Estimates from a network trained on simulations

With ML-r²SCAN+rVV10, we obtain for rhombohedral Cu2P2Se6 (R-3, rhombohedral) (remark: without LO-TO splitting) a highest-frequency Γ mode without LO–TO splitting of 459 cm⁻¹.
With ML-DFT (r2SCAN), we obtain for monoclinic Na5SrNbP4 (Cc, monoclinic) (remark: without LO-TO splitting) a highest-frequency Γ mode without LO–TO splitting of 414 cm⁻¹.
With ML-DFT (r2SCAN), we obtain for monoclinic Ba2BiNbO6 (C2/m, monoclinic) (remark: without LO-TO splitting) a highest-frequency Γ mode without LO–TO splitting of 749 cm⁻¹.
With ML-hybrid DFT (HSE06), we obtain for monoclinic Ca3W2O9 (P2_1/m, monoclinic) (remark: without LO-TO splitting) a highest-frequency Γ mode without LO–TO splitting of 945 cm⁻¹.